# Surrogate-model predictions for real and hypothetical materials

ML-r2SCAN run on Ca₃N₃Tl (P6₃/m) finished: predicted VBM–CBM gap = 0.60 eV
ML-HSE06 + spin-orbit coupling run on In₀.₂₅Ga₀.₇₅As₀.₁₈₇₅Sb₀.₈₁₂₅/AlAs₁₋ₓSbₓ (x = 0.0625) heterojunction, pseudomorphic on GaAs(001) (remark: this method failed a lab check) finished: conduction band offset of AlAs₀.₉₃₇₅Sb₀.₀₆₂₅ with respect to In₀.₂₅Ga₀.₇₅As₀.₁₈₇₅Sb₀.₈₁₂₅ = 0.06 eV
ML-r²SCAN+rVV10 run on Mo₂Te₃ (R3̄) finished: ΔEf = -0.19 eV/atom
ML-r2SCAN run on GaLu₃N₄ (R3̄m), T/K = 300 finished: lattice thermal conductivity without isotope scattering = 7.9 W/(m K)
ML-r2SCAN run on amorphous SiO₂–HfO₂ dielectric stack incorporating a layer of Ta–Tm–O with cation fractions of 75% Ta and 25% Tm (remark: a learned potential made the glass; this method failed a lab check; the HfO2 is largely crystalline) finished: threshold voltage shift ΔVth = -0.092 V
ML-r²SCAN+rVV10 with HSE06 band edges run on TiN(001) on HfGeO4(001) (scheelite structure) finished: electron injection barrier = 1.32 eV
ML-r2SCAN run on Ce₂O₆Ti (P2₁/m) finished: rigidity modulus = 61 GPa
ML-r²SCAN+rVV10 run on a-In₀.₇₆W₀.₁₉Zn₀.₀₅Ox (remark: a learned potential made the glass) finished: tensile modulus = 92 GPa